{"formula": "rhombohedral ordered LiTa₀.₇₅Nb₀.₂₅O₃", "sg": "R3", "case": "Co-on-Li substitution", "xc": "ML-r2SCAN with HSE06 band edges", "remark": "further charges may be stable", "donor level (+1/0) above Ev [eV]": 4.28}
{"formula": "a-Zr-Ni-Cu-W (24 at.% Ni, 13 at.% Cu and 8 at.% W, balance Zr)", "xc": "ML-r²SCAN", "remark": "a learned potential made the glass; the modulus is about 15% above a fully relaxed glass's", "Young's modulus E [GPa]": 80}
{"formula": "rhombohedral RbBe₂(BO₃)F₂ (RBBF)", "sg": "R32", "case": "(11-20) surface", "xc": "ML-r2SCAN+rVV10", "surface energy per unit area [J m⁻²]": 0.89}
{"formula": "trigonal Co₃Si₃Ti₆Zn₁₀(10-13) surface", "sg": "P-3m1", "xc": "ML-r²SCAN", "work function [eV]": 4.23}